Neural-network predictions for known or invented materials.

melt-quenched amorphous Ga–La–O (23.2 at.% Ga, 16.8 at.% La and 60 at.% O) was studied in ML-DFT-r2SCAN (remark: a learned potential made the glass), where its predicted bandgap with tail states equals 3.68 eV.
Within ML-DFT-r2SCAN, monoclinic CdAl$_3$SnP$_5$ (P2$_1$, no. 4) is found to have an ε$_{elec}$ from r2SCAN of 8.4.
Within ML-r2SCAN+rVV10, an isolated Mg impurity in Bi-II is found to have a solution energy E$_{sol}$ (elemental solute reference) of 0.16 eV.
Zn3CdNb8 (C222) was studied in ML-r2SCAN+rVV10, where its formation enthalpy equals -0.01 eV atom⁻¹.